Neural-network predictions for known or invented materials (not calculations)

Be2GaVN4 (I-42m), (102) surface / an ML model of the study of adsorption in HSE06+D4 (starting from r2SCAN's structures) / E_ads of CO (HSE06+D4): -1.42 eV